Estimated by a model fitted to DFT

compound; functional; remark; result
α-BiTaO4(110) on an orthorhombic SrZnO2(101) substrate; estimated r2SCAN+rVV10; -; ideal work of separation (W_sep) 1.25 J m-2
Ta-ended Ta2AlC(0001)/Fe(110) interface; estimated r2SCAN+rVV10; this method has passed no lab check, and failed one on pairs that react; separation work 5.1 J m-2
fcc Ag(100) on a L12 Ni3Si(111) substrate; estimated r2SCAN+rVV10; -; ideal work of separation (W_sep) 2.67 J m-2
fcc Cu(110) on a C15 ZrW2(100) substrate; estimated r2SCAN+rVV10; -; ideal work of separation (W_sep) 4.2 J m-2
hexagonal NbB2(0001) on a hexagonal Nd(0001) substrate; estimated r2SCAN+rVV10; -; ideal work of separation (W_sep) 3.57 J m-2
fcc Ag(100) on a hexagonal ScTe(10-11) substrate; estimated r2SCAN+rVV10; -; ideal work of separation (W_sep) 1.65 J m-2
P6/mmm ScB2(10-11) on Imma BaPbO3(121); estimated r2SCAN+rVV10; this method failed a lab check: work of separation; ideal work of separation (W_sep) 5.71 J m-2
fcc Ag(110) on a rhombohedral AlF3(0001) substrate; estimated r2SCAN+rVV10; this method failed a lab check: work of separation; ideal work of separation (W_sep) 0.28 J m-2
α-MoGe2(101) on a tetragonal NbAs(001) substrate; estimated r2SCAN+rVV10; -; ideal work of separation (W_sep) 4.27 J m-2
rhombohedral Ba2PCl(0001) on a trigonal La2O3(0001) substrate; estimated r2SCAN+rVV10; -; ideal work of separation (W_sep) 0.39 J m-2
fcc Pt(111) on a trigonal SrMg2As2(0001) substrate; estimated r2SCAN+rVV10; this method failed a lab check: work of separation; ideal work of separation (W_sep) 2.39 J m-2
orthorhombic TiSi(110) on a tetragonal CdZnTe2(100) [zincblende (110)] substrate; estimated r2SCAN+rVV10; this method failed a lab check: work of separation; ideal work of separation (W_sep) 0.91 J m-2
Pm-3m LaSn3(110) on P2/c ZnWO4(010); estimated r2SCAN+rVV10; this method failed a lab check: work of separation; ideal work of separation (W_sep) 0.87 J m-2
P63/mmc TiSe(10-10) on Im-3m Fe(110); estimated r2SCAN+rVV10; -; ideal work of separation (W_sep) 2.88 J m-2
trigonal ZrSe2(0001) on an orthorhombic Bi2O2S(110) substrate; estimated r2SCAN+rVV10; -; ideal work of separation (W_sep) 0.34 J m-2
Pm-3m ScAl3(100) on Pm-3n Nb3Sn(100); estimated r2SCAN+rVV10; -; ideal work of separation (W_sep) 3.63 J m-2